# Predictions of a model fitted to DFT for possibly hypothetical materials (not first-principles results)

* film of crystalline Na₃LaN₄ on ZrO₂: ML-r²SCAN (remark: a learned potential made the glass; this method failed a lab check) effective metal work function 3.65 eV
* crystalline Ru3Al on amorphous HfO2: ML-r²SCAN (remark: a learned potential made the glass; this method failed a lab check) effective metal work function 4.39 eV
* film of Co₃Ir on Al₂O₃: ML-r²SCAN (remark: a learned potential made the glass; this method failed a lab check) effective metal work function 4.59 eV
* film of IrRu on Al₂O₃: ML-r²SCAN (remark: a learned potential made the glass; this method failed a lab check) effective metal work function 4.66 eV